ML-r²SCAN with HSE06 band edges gives a substitutional Ta impurity at the Nb site in LuNbO₄ in I4₁/a, No. 88 (under the most favorable growth conditions for the defect) (remark: further charges may be stable) a formation energy with Fermi level in mid gap of -0.3 eV.
ML-r²SCAN+rVV10 with HSE06 band edges gives a P antisite on the As site in Al₂AsP in R3m, No. 160 (under the most favorable growth conditions for the defect) (remark: further charges may be stable) a formation energy with Fermi level in mid gap of 0.0 eV.
ML-r²SCAN+rVV10 with HSE06 band edges predicts that an In-site vacancy in ScInSe₃ in Cmc2₁, No. 36 (under the most favorable growth conditions for the defect) (remark: further charges may be stable) has a formation energy with Fermi level in mid gap of 1.4 eV.
ML-r²SCAN with HSE06 band edges gives a substitutional C impurity at the O site in BaWO₄-II (under the most favorable growth conditions for the defect) (remark: further charges may be stable) a formation energy with Fermi level in mid gap of 3.3 eV.
ML-r²SCAN with HSE06 band edges predicts that a substitutional Al impurity at the Cu site in CuZnGaSe₃ in Cm, No. 8 (under the most favorable growth conditions for the defect) (remark: further charges may be stable) has a formation energy with Fermi level in mid gap of 1.0 eV.
ML-r²SCAN with HSE06 band edges gives a substitutional Al impurity at the Mg site in MgTi₂O₅ in Cmcm, No. 63 (under the most favorable growth conditions for the defect) (remark: further charges may be stable) a formation energy with Fermi level in mid gap of -1.3 eV.
ML-r²SCAN+rVV10 with HSE06 band edges predicts that a Tl-site vacancy in AsTlS₂ in Pnma, No. 62 (under the most favorable growth conditions for the defect) (remark: further charges may be stable) has a formation energy with Fermi level in mid gap of 0.0 eV.
an ML model of the study of a defect (r²SCAN+rVV10, against HSE06's band edges, with one trapped carrier's self-interaction removed) predicts that a substitutional N impurity at the Te site in MgCdTe₂ in P4̄m2, No. 115 (remark: further charges may be stable) has a defect's formation energy in mid-gap, under the growth that favours it of 2.0 eV.
ML-r²SCAN+rVV10 with HSE06 band edges predicts that a S antisite on the Te site in Ba₇SiAg₆Sn₄Te₃S₁₇ in P31c, No. 159 (under the most favorable growth conditions for the defect) (remark: further charges may be stable) has a formation energy with Fermi level in mid gap of -0.1 eV.
ML-r²SCAN with HSE06 band edges gives Ni on K's site in K2S in Fm-3m (in the growth that favours it most) (remark: further charges may be stable) a formation energy with Fermi level in mid gap of 1.8 eV.
ML-r²SCAN with HSE06 band edges gives Al on Zn's site in Ag2ZnSiSe4 in I-4 (in the growth that favours it most) (remark: further charges may be stable) a formation energy with Fermi level in mid gap of 0.4 eV.
ML-r²SCAN with HSE06 band edges predicts that H at an interstitial site in SrAlF₅ in P2₁/c, No. 14 (under the most favorable growth conditions for the defect) (remark: further charges may be stable) has a formation energy with Fermi level in mid gap of 1.3 eV.